Output of a DFT surrogate for known or invented materials (not simulated directly).

[ML-r²SCAN+rVV10] LuY2GdBr4O4 (Pm, #6): E_coh per atom = 6.10 eV/atom
[ML-DFT (r2SCAN)] MoTaC (P4/nmm, #129): E_coh per atom = 7.48 eV/atom